Estimates, from a fitted model

Columns: ML-estimated refraction index; ML-estimated thermal conductivity [W/(m K)]; ML-estimated formation enthalpy [eV/atom]
MnRb₃Br₅ is 1.64 0.78 -1.80
Rb₀.₉₄K₀.₀₆Br is 1.55 1.8 -2.02
F₂ is 1.41 2.3 -0.22
Ge₂ZrS₂O₆ is 1.89 3.9 -1.96
CaAsHO₄ (P-1) is 1.67 2.9 -2.11
Sr₃Li₄Si₀.₄Ge₁.₆Sb₆ is 3.60 1.6 -0.66
Al₂SrGe₂Se₈ is 2.48 0.68 -0.94
Bi₃LaB₄O₁₂ (C2/c) is 2.05 1.4 -2.30